Surrogate-model predictions for possibly hypothetical materials (not first-principles results):

| Crystal | Symmetry | Case | Functional | Remark | Result |
|---|---|---|---|---|---|
| NaTa$_{0.25}$Sb$_{0.75}$O$_{3}$/LaGa$_{0.75}$Sc$_{0.25}$O$_{3}$ heterostructure grown on AgNbO$_{3}$(001) | - | - | an ML model of a dielectric-dependent hybrid + spin-orbit coupling | this method failed a lab check | conduction band step from the first layer to the second layer 2.90 eV |
| CuMg$_{6}$ZnO$_{8}$ | Fmmm | - | ML-r2SCAN meta-GGA | - | formation energy per atom -2.50 eV/atom |
| CaAu$_{2}$F$_{8}$ | P4/mcc | 300 K | ML-r2SCAN meta-GGA | - | k$_{L}$ (no isotope scattering) 1.61 W/(m·K) |
| a-SiO$_{2}$-Al$_{2}$O$_{3}$-La$_{2}$O$_{3}$ (molar ratio 73.4:19:7.6) | - | - | ML-r2SCAN meta-GGA | a learned potential made the glass | estimated electronic gap counting tail states 4.32 eV |
| CrMnSiO6 | P-31c | - | ML-r²SCAN+U | - | estimated band gap E$_{g}$ 0.37 eV |
| Sc(0001) deposited on litharge-structured SnO(001) | - | - | ML-r²SCAN+rVV10 | this method failed a lab check | work of interfacial separation per unit area 1.34 J/m^2 |
| Y4Bi2O | I4/mmm | (301) surface | ML-r²SCAN+rVV10 | - | surface energy σ 0.89 J/m^2 |
| CuRhF$_{5}$ | C2/c | - | ML-r²SCAN+U | - | K$_{0}$ 52 GPa |
| CaBi2 on InAlP2(110) | - | - | ML-r2SCAN meta-GGA | - | γ$_{int}$ -0.04 J/m^2 |
| Au$_{3}$Tc in contact with a-Al$_{2}$O$_{3}$ | - | - | ML-r2SCAN meta-GGA | a learned potential made the glass; this method failed a lab check | gate electrode EWF 4.83 eV |
| La$_{4}$Zr$_{3}$Bi$_{3}$C$_{3}$ | P6$_{3}$/mmc | - | ML-r²SCAN+rVV10 | - | formation energy per atom -0.83 eV/atom |
| Ca$_{2}$Ir | C2/m | (0 0 1)-oriented surface | ML-r2SCAN meta-GGA | - | surface energy σ 0.50 J/m^2 |
| Sr2LaAg5S6 | C2/m | (31-1) surface, from the bulk band edges | ML-r2SCAN meta-GGA | - | VBM depth below vacuum 4.94 eV |
| BaCa(CO$_{3}$)$_{2}$ | P2$_{1}$/m | Br substituting for O (Br$_\text{O}$) | ML-r²SCAN with HSE06 band edges | further charges may be stable | E(+/0) - E$_{VBM}$ 3.49 eV |
| Sc₁₁BiAl₁₂N₂₄ | Pm | - | ML-HSE06 hybrid DFT | - | formation energy per atom -1.48 eV/atom |
| Ag$_{3}$Co(CO)$_{6}$ | P$\bar{3}$1m | (10$\bar{1}$0)-oriented surface, from the bulk band edges | ML-HSE06 hybrid DFT | - | VBM depth below vacuum 6.68 eV |
| AlCrSbO₆ | P4mm | - | ML-r2SCAN meta-GGA | without LO-TO splitting | highest-frequency Γ mode without LO–TO splitting 808 cm⁻¹ |
| NaZn3TaO6 | R-3c | - | ML-r2SCAN meta-GGA | - | electronic part of the relative permittivity (ε$_{el}$) 3.94 |
| Li$_{2}$BiInS$_{4}$ | P2/c | - | ML-r2SCAN meta-GGA | - | hole mass 0.55 m_e |
| FeRhO$_{3}$ | P6$_{3}$/mmc | - | ML-PBE0 | - | estimated band gap E$_{g}$ 3.02 eV |
| Ca$_{2}$AuGa | Amm2 | neutral missing Ga atom (v$_\text{Ga}$), Ga-rich | ML-r2SCAN meta-GGA | - | E$_{form}$ 1.08 eV |
| Na5Al2Hg3Se13 | P-1 | (010) surface | ML-r2SCAN meta-GGA | - | VBM depth below vacuum 4.99 eV |
| Pd$_{3}$Tl$_{2}$Se$_{2}$ | R$\bar{3}$m | (0001)-oriented surface | ML-RPBE | - | DFT-RPBE adsorption energy E$_{ads}$ of O 1.91 eV |
| Ni$_{2}$PbSb | P6$_{3}$/mmc | Ni interstitial migration, path: the easiest | ML-r²SCAN on a learned potential's paths | - | E$_{mig}$ 0.97 eV |
| Rh5AgIn6 | Pmmm | (031) surface | ML-DFT (PBEsol) | - | work function 4.65 eV |
| amorphous Co49Al24Zn15B12 oxide | - | - | ML-r²SCAN+rVV10 | a learned potential made the glass | formation energy E$_{f}$ -2.20 eV/atom |
| Sb$_{3}$W in contact with a-SiO$_{2}$ | - | - | ML-r2SCAN meta-GGA | a learned potential made the glass | unrelaxed work of separation 0.04 J/m^2 |
| a-SiO$_{2}$-TeO$_{2}$ (molar ratio 61:39) | - | - | ML-r²SCAN with HSE06's shift | a learned potential made the glass; this method failed a lab check | estimated Tauc optical gap 3.93 eV |
| amorphous Bi39Ti38Nb23 oxide | - | - | ML-r²SCAN with HSE06's shift | a learned potential made the glass; this method failed a lab check | estimated Tauc optical gap 3.74 eV |
| Ba$_{2}$Y(BO$_{3}$)$_{2}$Br | P2$_{1}$/m | - | ML-r2SCAN meta-GGA | - | electronic part of the relative permittivity at the r²SCAN level 3.15 |
| Y$_{2}$Mg$_{5}$ZrNbRu$_{2}$ | Cmmm | - | ML-r2SCAN meta-GGA | - | ħω_p 2.99 eV |
| Mg$_{3}$Ge$_{3}$P$_{2}$I$_{12}$ | Pmma | - | ML-r2SCAN meta-GGA | - | electronic part of the relative permittivity at the r²SCAN level 5.17 |